Machine-learning estimates, not calculations

| Crystal | Method | Remark | Ideal work of separation [J/m2] |
|---|---|---|---|
| cubic AgBr(100)/tetragonal AgLaOS(001) junction | ML-estimated r²SCAN+rVV10 | - | 1 |
| cubic TiPtGe(110)/orthorhombic NiFe2O4(100) [spinel (110)] junction | ML-estimated r²SCAN+rVV10 | - | 2.8 |
| Pd(001) deposited on baddeleyite-structured ZrO2(111) | ML-estimated r²SCAN+rVV10 | this method failed a lab check: a work of adhesion's change between two substrates | 1.3 |
| tetragonal ZnSnAs2(110)/tetragonal InGaAs2(112) [zincblende (110)] junction | ML-estimated r²SCAN+rVV10 | - | 1.5 |
| Fm-3m Rh2P(111) on Fm-3m Tl2PtCl6(111) | ML-estimated r²SCAN+rVV10 | this method failed a lab check: work of separation | 1 |
| tetragonal MgSiAs2(001)/cubic CdSe(110) junction | ML-estimated r²SCAN+rVV10 | - | 0.9 |
| orthorhombic LaRh(001)/hexagonal Hf5Ge3(10-10) junction | ML-estimated r²SCAN+rVV10 | - | 3 |
| P6/mmm SrPd5(11-21) on P63/mmc Ti3Al(0001) | ML-estimated r²SCAN+rVV10 | - | 4.1 |
| hexagonal AlTi4N3(0001)/tetragonal CuGaS2(101) junction | ML-estimated r²SCAN+rVV10 | this method failed a lab check: work of separation | 3.2 |
| R-3m Bi2Se3(0001) on R-3m CdCN2(01-12) | ML-estimated r²SCAN+rVV10 | - | 0.4 |
| orthorhombic Ru4Si3(001)/hexagonal Tc(10-10) junction | ML-estimated r²SCAN+rVV10 | - | 4.4 |
| I41/amd MoB(001) on Im-3m W(110) | ML-estimated r²SCAN+rVV10 | - | 6 |
| tetragonal Gd2BiO2(101)/orthorhombic PbCl2(101) junction | ML-estimated r²SCAN+rVV10 | this method failed a lab check: work of separation | 1 |
| P6/mmm SrPd5(10-10) on Fd-3m LiZn(100) | ML-estimated r²SCAN+rVV10 | - | 3.3 |
| cubic HoRh(110)/cubic ErSb(100) junction | ML-estimated r²SCAN+rVV10 | - | 1.8 |
| orthorhombic PtGe2(010)/cubic LaTe(100) junction | ML-estimated r²SCAN+rVV10 | - | 1.6 |
| cubic KMgF3(100)/cubic CeO2(111) junction | ML-estimated r²SCAN+rVV10 | - | 0.6 |
| Pm-3m ScAl3(110) on P63/mmc C(0001) | ML-estimated r²SCAN+rVV10 | - | 0.5 |
| I4/mmm VNi3(112) on P42/mnm IrO2(100) | ML-estimated r²SCAN+rVV10 | - | 4.1 |
| P4mm BaTiO3(110) on Fm-3m Rb2SnCl6(110) | ML-estimated r²SCAN+rVV10 | - | 0.4 |
| Fm-3m Cu(100) on Pm-3n Nb3Te(111) | ML-estimated r²SCAN+rVV10 | - | 3.3 |
| Fm-3m ScB12(110) on P42/mnm RuO2(100) | ML-estimated r²SCAN+rVV10 | - | 4.2 |
| orthorhombic W2C(111)/tetragonal Ta4N5(001) junction | ML-estimated r²SCAN+rVV10 | - | 3.9 |
| C2/m Ga4GeO8(001) on I-42m Cu2CdGeTe4(110) | ML-estimated r²SCAN+rVV10 | - | 0.6 |
| cubic Ag2MoO4(111)/cubic ScN(100) junction | ML-estimated r²SCAN+rVV10 | - | 1.1 |
| hexagonal YSi2(10-10)/hexagonal Cd(10-10) junction | ML-estimated r²SCAN+rVV10 | - | 1.2 |
| cubic Ir3Ge7(110)/cubic PbF2(111) junction | ML-estimated r²SCAN+rVV10 | this method failed a lab check: work of separation | 0.8 |
| hexagonal Lu(10-10)/monoclinic NdS2(100) junction | ML-estimated r²SCAN+rVV10 | this method failed a lab check: work of separation | 2.1 |
| tetragonal In(101)/cubic ZrRu(100) junction | ML-estimated r²SCAN+rVV10 | - | 3.6 |
| cubic SrMg(100)/tetragonal Zr2Si(001) junction | ML-estimated r²SCAN+rVV10 | - | 2.2 |
| cubic Ag(111)/tetragonal AgAlTe2(110) junction | ML-estimated r²SCAN+rVV10 | this method failed a lab check: work of separation | 0.9 |
| monoclinic CaAl4O7(110)/cubic GaAs(100) junction | ML-estimated r²SCAN+rVV10 | - | 1.2 |